Surrogate-model predictions

1. hexagonal HfB2 (10-11) deposited on perovskite KMgH3 (110): ML-predicted r²SCAN+rVV10 (remark: this method failed a lab check: work of separation) work of interfacial separation 1.63 J/m2
2. Pm-3m Sc3InN(111) on Fm-3m Na2S(111): ML-predicted r²SCAN+rVV10 (remark: this method failed a lab check: work of separation) work of interfacial separation 0.83 J/m2
3. Os(0001) on CaO(001) (rock salt structure): ML-predicted r²SCAN+rVV10 (remark: this method failed a lab check: a work of adhesion's change between two substrates) work of separation (WoS) 0.98 J/m2
4. orthorhombic V3B4 (001) deposited on PbFCl-type BaHCl (001): ML-predicted r²SCAN+rVV10 (remark: this method failed a lab check: work of separation) work of interfacial separation 0.69 J/m2
5. CsCl-type SmRh (110) deposited on chalcopyrite CuInTe2 (110): ML-predicted r²SCAN+rVV10 (remark: this method failed a lab check: work of separation) work of interfacial separation 1.69 J/m2
6. hexagonal TaB2 (0001) deposited on hexagonal V2AlC (0001): ML-predicted r²SCAN+rVV10 work of interfacial separation 5.98 J/m2
7. cubic Cs2PbCl6 (100) deposited on rhombohedral BaSnF6 (10-10): ML-predicted r²SCAN+rVV10 work of interfacial separation 0.35 J/m2
8. R-3m PtTe(0001) on F-43m GaAs(110): ML-predicted r²SCAN+rVV10 (remark: this method failed a lab check: work of separation) work of interfacial separation 0.35 J/m2
9. P-31m Ta2N(0001) on P21/m HfSe3(001): ML-predicted r²SCAN+rVV10 (remark: this method failed a lab check: work of separation) work of interfacial separation 3.01 J/m2
10. hexagonal LaZn5 (10-10) deposited on spinel ZnRh2O4 (100): ML-predicted r²SCAN+rVV10 (remark: this method failed a lab check: work of separation) work of interfacial separation 4.04 J/m2
11. tetragonal HfO2 (100) deposited on orthorhombic MgGeN2 (010): ML-predicted r²SCAN+rVV10 work of interfacial separation 1.95 J/m2
12. α-Ga (100) deposited on B27-TiB (101): ML-predicted r²SCAN+rVV10 work of interfacial separation 3.61 J/m2
13. cubic Laves phase ZrW2 (110) deposited on hexagonal Dy (10-10): ML-predicted r²SCAN+rVV10 work of interfacial separation 3.72 J/m2
14. cubic HfC (100) deposited on rhombohedral Bi (01-12): ML-predicted r²SCAN+rVV10 work of interfacial separation 1.34 J/m2
15. rhombohedral Pt2Te3 (0001) deposited on tetragonal RbN3 (112): ML-predicted r²SCAN+rVV10 (remark: this method failed a lab check: work of separation) work of interfacial separation 0.22 J/m2
16. C2/m TiO(201) on Fm-3m NaCl(110): ML-predicted r²SCAN+rVV10 (remark: this method failed a lab check: work of separation) work of interfacial separation 0.68 J/m2